A fitted model's guesses for possibly hypothetical materials

With ML-r²SCAN+rVV10, we obtain for Al₇Te₁₀(011̄2) surface (R32) (from the bulk band edges) an ionization energy of 5.38 eV. Calculations on Ba₂NaAlB₄O₁₀(111̄) surface (P1) (from the bulk band edges) with ML-r2SCAN yield an ionization energy of 6.20 eV. Calculations on manganese(II) sulfide(101̄0) surface (P6₃mc) (from the bulk band edges) with ML-HSE06 yield an ionization energy of 6.99 eV. With ML-r2SCAN, we obtain for the (110) surface of Ca4AsNTe (I4mm) (from the bulk band edges) an ionization energy of 2.49 eV. With ML-r2SCAN, we obtain for magnesium dimolybdate(101) surface (P2₁) (from the bulk band edges) an ionization energy of 8.99 eV. With ML-r2SCAN, we obtain for orthorhombic europium orthosilicate(100) surface (from the bulk band edges) an ionization energy of 2.23 eV. With ML-HSE06, we obtain for Rb₃CuSe₂(112̄0) surface (R3̄c) (from the bulk band edges) an ionization energy of 3.19 eV. With ML-HSE06, we obtain for Ag₃In₂V₃O₁₂(011) surface (Pmmn) (from the bulk band edges) an ionization energy of 7.41 eV. With ML-HSE06, we obtain for SrTiTeO₅(112) surface (P4/mmm) (from the bulk band edges) an ionization energy of 6.23 eV. Calculations on LiCeS₂(0001) surface (R3̄m) (from the bulk band edges) with ML-r²SCAN+rVV10 yield an ionization energy of 3.26 eV. Calculations on IrNbSbO₆(010) surface (P1̄) (from the bulk band edges) with ML-r2SCAN yield an ionization energy of 5.40 eV. Calculations on the (101) surface of HfP2Se7 (C2/m) (from the bulk band edges) with ML-r2SCAN yield an ionization energy of 5.82 eV. Calculations on the (10-2) surface of SrFe2(SO3)4 (P2/c) (from the bulk band edges) with ML-HSE06 yield an ionization energy of 7.52 eV. Calculations on ordered Ta₀.₅Nb₀.₅PtGa(001) surface (Pm) (from the bulk band edges) with ML-r2SCAN yield an ionization energy of 4.87 eV. With ML-HSE06, we obtain for the (10-13) surface of Ba2PtHfO6 (P63/mmc) (from the bulk band edges) an ionization energy of 5.61 eV. Calculations on antimony(V) oxide(110) surface (Pmmn) (from the bulk band edges) with ML-r2SCAN yield an ionization energy of 7.81 eV.